Estimates for ideal, clean interfaces

Ca(111) deposited on VB(101) was studied in estimated r2SCAN+rVV10 (remark: this method has passed no lab check, and failed one on pairs that react), where its interfacial work of separation equals 2.4 J/m2. orthorhombic BiVO₄(010) on top of orthorhombic LaBO₃(101) was studied in estimated r2SCAN+rVV10, where its interfacial work of separation equals 1 J/m2.